Surrogate-model predictions

## Pm-3m Ti<sub>3</sub>InN(100)/P4<sub>2</sub>/ncm AuBr(001) interface
surrogate r2SCAN+rVV10 results
remark: this method failed a lab check: work of separation
work of interfacial separation: 1.37 J/m²

## Cmmm BiTi<sub>8</sub>O<sub>7</sub>(010)/Fm-3m Rh(111) interface
surrogate r2SCAN+rVV10 results
work of interfacial separation: 3.75 J/m²

## P6<sub>3</sub>/mmc Mg(0001)/Pm-3m TiIr<sub>3</sub>(110) interface
surrogate r2SCAN+rVV10 results
work of interfacial separation: 3.77 J/m²

## C2/m NiPS<sub>3</sub>(001)/P-3m1 HfS<sub>2</sub>(0001) interface
surrogate r2SCAN+rVV10 results
work of interfacial separation: 0.28 J/m²

## Pm-3m Ca<sub>3</sub>PN(100)/Fm-3m BaF<sub>2</sub>(110) interface
surrogate r2SCAN+rVV10 results
work of interfacial separation: 0.86 J/m²

## V(110) coating on Ta-terminated CuAl2-type Ta<sub>2</sub>B(001)
surrogate r2SCAN+rVV10 results
remark: this method has passed no lab check, and failed one on pairs that react
work of separation (WoS): 5.01 J/m²

## R-3m PtCoO<sub>2</sub>(0001)/Im-3m Ta(100) interface
surrogate r2SCAN+rVV10 results
work of interfacial separation: 6.69 J/m²

## P-3m1 MgBr2(0001) on Pn-3m Ag2O(110)
surrogate r2SCAN+rVV10 results
work of interfacial separation: 0.42 J/m²

## I4/mmm HfH<sub>2</sub>(112)/I4/mmm In(001) interface
surrogate r2SCAN+rVV10 results
work of interfacial separation: 1.55 J/m²

## I4/mmm Ba<sub>3</sub>In<sub>2</sub>O<sub>6</sub>(001)/I4/mmm Sr<sub>2</sub>ZnN<sub>2</sub>(001) interface
surrogate r2SCAN+rVV10 results
work of interfacial separation: 0.78 J/m²

## Pm-3m TmAu(100)/Fd-3m Lu<sub>2</sub>Sn<sub>2</sub>O<sub>7</sub>(110) interface
surrogate r2SCAN+rVV10 results
remark: this method failed a lab check: work of separation
work of interfacial separation: 3.35 J/m²

## Fm-3m Rh(111)/P4/mcc TaTe<sub>4</sub>(100) interface
surrogate r2SCAN+rVV10 results
work of interfacial separation: 1.62 J/m²

## P4<sub>2</sub>/mnm TaO<sub>2</sub>(101)/Cmcm CaAg(001) interface
surrogate r2SCAN+rVV10 results
work of interfacial separation: 1.44 J/m²

## Pnma Cr<sub>3</sub>C<sub>2</sub>(001)/Fm-3m YP(100) interface
surrogate r2SCAN+rVV10 results
work of interfacial separation: 2.64 J/m²

## Pm-3m CsAu(110)/P2<sub>1</sub>2<sub>1</sub>2<sub>1</sub> BaSiO<sub>3</sub>(001) interface
surrogate r2SCAN+rVV10 results
work of interfacial separation: 0.45 J/m²

## Pm-3n Mo<sub>3</sub>Ge(110)/P6<sub>3</sub>/mmc AgCoO<sub>2</sub>(0001) interface
surrogate r2SCAN+rVV10 results
remark: this method failed a lab check: work of separation
work of interfacial separation: 3.06 J/m²

## Pnnm NiSb<sub>2</sub>(101)/Fm-3m PbSe(100) interface
surrogate r2SCAN+rVV10 results
remark: this method failed a lab check: work of separation
work of interfacial separation: 0.67 J/m²

## I4/mcm Ir<sub>3</sub>Si(101)/Pmn2<sub>1</sub> WTe<sub>2</sub>(001) interface
surrogate r2SCAN+rVV10 results
work of interfacial separation: 1.28 J/m²

## Fm-3m Ag(100) on Fm-3m Cs2PbCl6(100)
surrogate r2SCAN+rVV10 results
remark: this method failed a lab check: work of separation
work of interfacial separation: 0.32 J/m²

## I-42m V3S(110) on Fm-3m MnO(100)
surrogate r2SCAN+rVV10 results
remark: this method failed a lab check: work of separation
work of interfacial separation: 2.22 J/m²

## I4/mmm NbPd<sub>3</sub>(112)/Pnma SrCaGe(001) interface
surrogate r2SCAN+rVV10 results
remark: this method failed a lab check: work of separation
work of interfacial separation: 2.05 J/m²

## I4/mmm WSi<sub>2</sub>(101)/P3m1 CuScS<sub>2</sub>(11-20) interface
surrogate r2SCAN+rVV10 results
remark: this method failed a lab check: work of separation
work of interfacial separation: 1.39 J/m²

## Rh(001) on CaZrO3(001) (orthorhombic perovskite structure)
surrogate r2SCAN+rVV10 results
remark: this method failed a lab check: a work of adhesion's change between two substrates
work of separation (WoS): 1.69 J/m²

## Pm-3m LiTl(100)/P4<sub>1</sub>32 Nb<sub>3</sub>Al<sub>2</sub>C(100) interface
surrogate r2SCAN+rVV10 results
work of interfacial separation: 2.1 J/m²

## Pnma La<sub>2</sub>TiO<sub>5</sub>(001)/P-4m2 InGaP<sub>2</sub>(100) [zincblende (110)] interface
surrogate r2SCAN+rVV10 results
work of interfacial separation: 1.43 J/m²

## P63/mmc BaAgP (11-20) grown on R-3m LiCoO2 (0001)
surrogate r2SCAN+rVV10 results
work of interfacial separation: 1.25 J/m²

## Fm-3m CoSi<sub>2</sub>(110)/R-3 La<sub>4</sub>Ti<sub>3</sub>O<sub>12</sub>(10-14) interface
surrogate r2SCAN+rVV10 results
remark: this method failed a lab check: work of separation
work of interfacial separation: 1.06 J/m²

## Cmcm HfSi<sub>2</sub>(001)/P4/nmm NaMgAs(001) interface
surrogate r2SCAN+rVV10 results
remark: this method failed a lab check: work of separation
work of interfacial separation: 0.51 J/m²

## Fm-3m Cu(100)/R-3m RbSmSe<sub>2</sub>(10-11) interface
surrogate r2SCAN+rVV10 results
remark: this method failed a lab check: work of separation
work of interfacial separation: 0.77 J/m²

## R-3c IrF<sub>3</sub>(10-11)/P2<sub>1</sub>2<sub>1</sub>2<sub>1</sub> ZnO<sub>2</sub>H<sub>2</sub>(101) interface
surrogate r2SCAN+rVV10 results
work of interfacial separation: 1.26 J/m²

## P-3m1 PtSe<sub>2</sub>(0001)/P4/mmm TaRu(111) interface
surrogate r2SCAN+rVV10 results
work of interfacial separation: 2.04 J/m²

## C2/m CoGe(001)/Fm-3m GeTe(100) interface
surrogate r2SCAN+rVV10 results
remark: this method failed a lab check: work of separation
work of interfacial separation: 2.16 J/m²